According to ML-RPBE, the (001) surface of Sc12Nb3CoSi3Ge4 (Pm) has an adsorption energy of S by RPBE of -3.28 eV.
According to ML-r²SCAN+rVV10, CaGd2Te4 (C2/m) has a formation energy of -1.70 eV per atom.
At the ML-r²SCAN+rVV10 with HSE06 band edges level, a SnO₂(100)/Cu₃VS₄(100) stack shows a valence offset (film less substrate) of -2.65 eV.
At the ML-r2SCAN level, the AsLa₂Pt₈ (111) surface (Amm2, no. 38) shows a surface energy of 1.44 J/m².
At the ML-r²SCAN with HSE06's shift level, non-crystalline ZrSiLiOx (Zr:Si:Li = 48:43:9) (remark: a learned potential made the glass; this method failed a lab check) shows an estimated Tauc gap of 5.54 eV.
At the ML-r²SCAN with HSE06 band edges level, indium on the magnesium site in C₄CaMg₃O₁₂ (R32, no. 155) (remark: further charges may be stable) shows a transition level above valence band (+1/0) of 5.04 eV.
According to an ML model of a dielectric-dependent hybrid + spin-orbit coupling, the junction between Sr₀.₅Pb₀.₅Zr₀.₇₅Hf₀.₂₅O₃ and NaSbO₃, coherently strained to (001)-oriented SrTiO₃ (remark: this method failed a lab check) has an electron barrier from the first layer into the second of -2.43 eV.
According to ML-r2SCAN, In6Co5Ru9 (P-6m2) has a formation energy of 0.14 eV per atom.
According to ML-PBE0, LaScSi (P4/nmm, no. 129) has a formation energy of -0.67 eV per atom.
At the ML-r²SCAN with HSE06 band edges level, a Nb₃Ir/AlN(101̄0) Schottky junction (remark: this method failed a lab check) shows an electron barrier of 2.66 eV.
At the ML-HSE06 level, C₇H₅Cl₂NS (P2₁/c, no. 14) shows an estimated band gap of 3.95 eV.
At the ML-HSE06 + spin-orbit coupling level, the junction between InₓGa₁₋ₓAs (x = 0.625) and AlₓGa₁₋ₓAs (x = 0.625), coherently strained to (001)-oriented AlAs₀.₂₅Sb₀.₇₅ (remark: this method failed a lab check) shows a hole barrier from the first layer into the second of 0.11 eV.